Estimates for ideal, clean interfaces

Within surrogate r2SCAN+rVV10, cubic CuCl(110)/rhombohedral Bi2GeTe4(0001) is found to have a work of separation of 0.26 J/m².
Within surrogate r2SCAN+rVV10, monoclinic Ni3Sn4(001)/cubic CuI(100) (remark: this method failed a lab check: work of separation) is found to have a work of separation of 0.77 J/m².
Within surrogate r2SCAN+rVV10, face-centered cubic Ac(100)/tetragonal TiAl(001) is found to have a work of separation of 2.33 J/m².
Pm-3m LaZn(110) on Fm-3m TaN(100) was studied in surrogate r2SCAN+rVV10, where its work of separation equals 2.13 J/m².